# Neural-network predictions for materials that may not exist (not simulated directly)

| Crystal | Functional | Remark | Result |
|---|---|---|---|
| PbSn0.5Ti0.5O3/Ba0.5Sr0.5GeO3 heterojunction on a (001) AgNbO3 substrate | an ML model of a dielectric-dependent hybrid + spin-orbit coupling | this method failed a lab check | CBO (Ba0.5Sr0.5GeO3 − PbSn0.5Ti0.5O3) -2.3 eV |
| β-Al0.75In0.25GaO3/β-Al0.75Ga1.25O3 on β-Al0.5Ga1.5O3(010) | an ML model of a dielectric-dependent hybrid + spin-orbit coupling | this method failed a lab check | CBO (β-Al0.75Ga1.25O3 − β-Al0.75In0.25GaO3) 0.3 eV |
| β-Al0.5In0.5GaO3/β-(Al0.75Ga0.25)2O3 heterojunction on a (010) β-Al1.25In0.5Ga0.25O3 substrate | an ML model of a dielectric-dependent hybrid + spin-orbit coupling | this method failed a lab check | CBO (β-Al1.5Ga0.5O3 − β-Al0.5In0.5GaO3) 1.5 eV |
| sodium antimonate/strontium stannate heterojunction on a (001) NdGaO3 substrate | an ML model of a dielectric-dependent hybrid + spin-orbit coupling | this method failed a lab check | CBO (SrSnO3 − NaSbO3) 1.4 eV |